A machine-learned model estimated all of the following values to approximate the stated functional; they are not calculations or measurements. Some random noise has been added.

At the ML-estimated hybrid DFT (HSE06) level, the binding energy of the complex (neutral pair from neutral constituents, positive means attraction) for the (S_O + Zn_i) complex in α-quartz germanium dioxide is -0.07 eV.
According to ML-estimated hybrid DFT (HSE06), the binding energy Eb for neutral pair from neutral constituents (energy cost of separating the pair) for the As_{Ga}-W_{Ga} complex in InGaZnO4 (indium gallium zinc oxide) (P2/m, ordered alloy) equals 0.43 eV.
With exchange and correlation described by ML-estimated hybrid DFT (HSE06), the association energy (positive means attraction) for neutral pair from neutral constituents for the Zn-Li pair (Zn_i–Li_i) in alpha-Al2O3 is about -0.53 eV.
ML-estimated hybrid DFT (HSE06) predicts the binding energy (neutral pair from neutral constituents, energy released on pairing) for the Cr–F complex (Cr_Mg–F_i) in rock-salt MgO to be 4.82 eV.
Method: ML-estimated hybrid DFT (HSE06); property: binding energy (positive if they attract) (between neutral defects); structure: a pair made of a Sc substitutional and interstitial H in cubic diamond (C); value: 4.8 eV.
With the ML-estimated hybrid DFT (HSE06) functional, the Eb for neutral defects (positive = bound) for Zr(Hf)-Zrᵢ in hafnon (hafnium silicate) works out to 1.26 eV.
